Output of a DFT surrogate for materials that may not exist:

ML-r2SCAN+rVV10 with HSE06 band edges predicts that BaZrO3(100) (Pm-3m) with a La2O3(0001) (P-3m1) overlayer, coincidence cell 3 has a valence offset (film less substrate) of 0.3 eV.
ML-r2SCAN with HSE06 band edges predicts that ScAg on GaN(000-1) (remark: this method failed a lab check) has an electron barrier of 0.3 eV.
ML-r²SCAN gives Pu2La6Rb3K3O16 in I212121 a formation energy of -3.0 eV per atom.
ML-HSE06 with spin–orbit coupling gives Si/MgS0.8125Se0.1875 on GaAs(001) (remark: this method failed a lab check) a hole barrier from the first layer into the second of 2.1 eV.